Estimated by a model fitted to DFT

Calculations on hexagonal Re(0001) on rhombohedral TlErS2(0001) with surrogate r2SCAN+rVV10 (remark: this method failed a lab check: work of separation) yield an ideal work of separation of 0.78 J m-2.

With surrogate r2SCAN+rVV10, we obtain for fcc Rh(100) on tetragonal BaTiO3(100) (remark: this method failed a lab check: work of separation) an ideal work of separation of 1.89 J m-2.

With surrogate r2SCAN+rVV10, we obtain for TiSi2(001) (Cmcm) on hexagonal Re(10-10) an ideal work of separation of 4.66 J m-2.

With surrogate r2SCAN+rVV10, we obtain for D022 NbGa3(001) on cubic ScSb(100) an ideal work of separation of 1.55 J m-2.

With surrogate r2SCAN+rVV10, we obtain for CsCl-type SmRh(100) on cubic Si(100) (remark: this method failed a lab check: work of separation) an ideal work of separation of 3.93 J m-2.

With surrogate r2SCAN+rVV10, we obtain for rhombohedral Sb(01-15) on γ′-Cu3Al(100) an ideal work of separation of 1.37 J m-2.

With surrogate r2SCAN+rVV10, we obtain for cubic ThN(100) on tetragonal Zr2Ni(101) an ideal work of separation of 2.61 J m-2.

With surrogate r2SCAN+rVV10, we obtain for P6/mmm YbSi2(11-20) on P63/mmc Re(0001) an ideal work of separation of 3.45 J m-2.

Calculations on hcp Er(0001) on tetragonal CuAl2(110) with surrogate r2SCAN+rVV10 yield an ideal work of separation of 2.94 J m-2.

Calculations on β-BaCu4S3(010) on scheelite-type SrZnF4(112) with surrogate r2SCAN+rVV10 yield an ideal work of separation of 0.56 J m-2.

With surrogate r2SCAN+rVV10, we obtain for hexagonal Co(10-10) on hexagonal YGa2(0001) an ideal work of separation of 3.16 J m-2.

With surrogate r2SCAN+rVV10, we obtain for cubic V3Sb(100) on fcc Au(110) an ideal work of separation of 3.14 J m-2.

Calculations on L12 CuAu3(110) on fcc Rh(110) with surrogate r2SCAN+rVV10 yield an ideal work of separation of 3.6 J m-2.

With surrogate r2SCAN+rVV10, we obtain for monoclinic Nb2Se(001) on triclinic CaGe2O5(010) (remark: this method failed a lab check: work of separation) an ideal work of separation of 0.68 J m-2.

Calculations on hexagonal Ru(0001) on cubic La(111) with surrogate r2SCAN+rVV10 yield an ideal work of separation of 3.77 J m-2.

With surrogate r2SCAN+rVV10, we obtain for cubic GaAs(110) on tetragonal SnF4(001) an ideal work of separation of 0.22 J m-2.

With surrogate r2SCAN+rVV10, we obtain for orthorhombic Al2TiO5(011) on tetragonal CdGeAs2(110) an ideal work of separation of 0.27 J m-2.

Calculations on cubic V3Si(100) on orthorhombic Pd3S(111) with surrogate r2SCAN+rVV10 yield an ideal work of separation of 4.35 J m-2.

With surrogate r2SCAN+rVV10, we obtain for I4/mmm TiH2(101) on Pnma IrSi(010) an ideal work of separation of 3.06 J m-2.

Calculations on hexagonal Ta2AlC(0001) on bcc Nb(110) with surrogate r2SCAN+rVV10 yield an ideal work of separation of 5.5 J m-2.

Calculations on cubic AlAs(110) on rhombohedral RbDyO2(10-11) with surrogate r2SCAN+rVV10 yield an ideal work of separation of 1.11 J m-2.

With surrogate r2SCAN+rVV10, we obtain for pyrochlore Bi2Ru2O7(111) on rhombohedral RbLuSe2(0001) (remark: this method failed a lab check: work of separation) an ideal work of separation of 0.46 J m-2.

Calculations on hexagonal Ta2GaC(0001) on PbFCl-type CaHBr(001) with surrogate r2SCAN+rVV10 (remark: this method failed a lab check: work of separation) yield an ideal work of separation of 0.32 J m-2.

With surrogate r2SCAN+rVV10, we obtain for hexagonal TaSi2(0001) on cubic SrF2(110) (remark: this method failed a lab check: work of separation) an ideal work of separation of 0.97 J m-2.

Calculations on tetragonal CuAl2(101) on rhombohedral NaHoS2(10-14) with surrogate r2SCAN+rVV10 (remark: this method failed a lab check: work of separation) yield an ideal work of separation of 0.92 J m-2.

Calculations on Cu3Au(111) on Y2Si2O7(110) (thortveitite structure) with surrogate r2SCAN+rVV10 (remark: this method failed a lab check: a work of adhesion's change between two substrates) yield an ideal work of separation of 0.94 J m-2.

Calculations on NaTl-type LiGa(100) on hexagonal Y5Ge3(10-10) with surrogate r2SCAN+rVV10 yield an ideal work of separation of 1.8 J m-2.

Calculations on TiSi2(010) (Fddd) on rhombohedral Zr3O(0001) with surrogate r2SCAN+rVV10 yield an ideal work of separation of 3.74 J m-2.

With surrogate r2SCAN+rVV10, we obtain for L12 CuAu3(100) on PbFCl-type BaHBr(001) (remark: this method failed a lab check: work of separation) an ideal work of separation of 0.55 J m-2.

Calculations on tetragonal CoGa3(100) on trigonal Ta2C(0001) with surrogate r2SCAN+rVV10 yield an ideal work of separation of 3.99 J m-2.

Calculations on P63/mcm Ti5Si3(0001) on P42/nmc ZrO2(101) with surrogate r2SCAN+rVV10 (remark: this method failed a lab check: work of separation) yield an ideal work of separation of 1.99 J m-2.

Calculations on fcc Ag(111) on cubic GaSb(111)B with surrogate r2SCAN+rVV10 (remark: this method failed a lab check: work of separation) yield an ideal work of separation of 1.23 J m-2.